Estimates for ideal, clean interfaces

monoclinic Nb2Se3 (10-1)/antiperovskite Ti3AlN (110) junction | ML-r2SCAN+rVV10 | work of separation: 2.73 J/m²